Machine-learning estimates, not calculations

ML-estimated r2SCAN+rVV10 gives the Pd(100) (Fm-3m)/RbCl(110) (Fm-3m) interface (remark: this method failed a lab check: work of separation) a work of separation of 0.61 J/m2. ML-estimated r2SCAN+rVV10 predicts that P63/mmc Mg(10-11) on P-3m1 PtTe2(0001) has a work of separation of 0.93 J/m2. ML-estimated r2SCAN+rVV10 predicts that the Ni(110) (Fm-3m)/BeSe(111)A (F-43m) interface (remark: this method failed a lab check: work of separation) has a work of separation of 2.01 J/m2. ML-estimated r2SCAN+rVV10 predicts that the CuAl(001) (C2/m)/Ti<sub>3</sub>InN(110) (Pm-3m) interface has a work of separation of 3.79 J/m2. ML-estimated r2SCAN+rVV10 gives the Mo<sub>5</sub>Ge<sub>3</sub>(110) (I4/mcm)/Pt<sub>3</sub>Ge<sub>2</sub>(100) (Pnma) interface a work of separation of 3.82 J/m2. ML-estimated r2SCAN+rVV10 predicts that Fm-3m Pt(110) on P63/mmc Al5C3N(0001) (remark: this method failed a lab check: work of separation) has a work of separation of 2.93 J/m2. ML-estimated r2SCAN+rVV10 gives P-3m1 Ag2F(01-11) on Ima2 Ba2In2O5(100) (remark: this method failed a lab check: work of separation) a work of separation of 1.41 J/m2. ML-estimated r2SCAN+rVV10 predicts that the CoB(001) (Pnma)/ZrCl<sub>2</sub>(0001) (R3m) interface (remark: this method failed a lab check: work of separation) has a work of separation of 0.45 J/m2. ML-estimated r2SCAN+rVV10 gives Fd-3m ScNi2(100) on Fm-3m Rb2O(100) (remark: this method failed a lab check: work of separation) a work of separation of 2.06 J/m2. ML-estimated r2SCAN+rVV10 gives the Li(100) (Im-3m)/V(100) (Im-3m) interface a work of separation of 1.68 J/m2. ML-estimated r2SCAN+rVV10 predicts that the Mg(0001) (P6<sub>3</sub>/mmc)/Li<sub>2</sub>PdO<sub>2</sub>(001) (Immm) interface (remark: this method failed a lab check: work of separation) has a work of separation of 0.91 J/m2. ML-estimated r2SCAN+rVV10 predicts that the Ba<sub>2</sub>BiSbO<sub>6</sub>(01-12) (R-3)/PbSe(110) (Fm-3m) interface has a work of separation of 0.87 J/m2. ML-estimated r2SCAN+rVV10 gives Cr(110) on a WC-terminated W<sub>2</sub>C(110) substrate (remark: this method has passed no lab check, and failed one on pairs that react) a work of separation of 4.47 J/m2. ML-estimated r2SCAN+rVV10 predicts that the Pt<sub>2</sub>B(10-10) (P6<sub>3</sub>/mmc)/TbPO<sub>4</sub>(110) (I4<sub>1</sub>/amd) interface (remark: this method failed a lab check: work of separation) has a work of separation of 1.11 J/m2. ML-estimated r2SCAN+rVV10 gives the Pm(0001) (P6<sub>3</sub>/mmc)/TaSi<sub>2</sub>(10-10) (P6<sub>4</sub>22) interface a work of separation of 3.24 J/m2. ML-estimated r2SCAN+rVV10 predicts that I4mm Pb2ZrTiO6(110) [perovskite (100)] on R-3c Al2O3(0001) has a work of separation of 2.04 J/m2. ML-estimated r2SCAN+rVV10 gives the ScRh<sub>3</sub>(111) (Pm-3m)/Sb(0001) (R-3m) interface a work of separation of 2.17 J/m2. ML-estimated r2SCAN+rVV10 predicts that the Cd(10-10) (P6<sub>3</sub>/mmc)/AgAlS<sub>2</sub>(101) (I-42d) interface (remark: this method failed a lab check: work of separation) has a work of separation of 0.91 J/m2. ML-estimated r2SCAN+rVV10 gives the PdGe(101) (Pnma)/Nb<sub>4</sub>N<sub>5</sub>(100) (I4/m) interface a work of separation of 1.83 J/m2. ML-estimated r2SCAN+rVV10 predicts that I4/mcm Mo2B(101) on P3221 SiO2(10-10) (remark: this method failed a lab check: work of separation) has a work of separation of 2.93 J/m2. ML-estimated r2SCAN+rVV10 gives Pm-3m HfRu(111) on Fddd TiGe2(111) a work of separation of 4.23 J/m2. ML-estimated r2SCAN+rVV10 gives Pd(111) on Al-ended Ta2AlC(0001) (211 MAX structure) (remark: this method has passed no lab check, and failed one on pairs that react) a work of separation of 4.9 J/m2. ML-estimated r2SCAN+rVV10 gives the LiH(100) (Fm-3m)/SiSe<sub>2</sub>(110) (Ibam) interface a work of separation of 0.23 J/m2. ML-estimated r2SCAN+rVV10 gives the Ni<sub>3</sub>Sn<sub>4</sub>(001) (C2/m)/BaZrO<sub>3</sub>(110) (Pm-3m) interface (remark: this method failed a lab check: work of separation) a work of separation of 0.97 J/m2.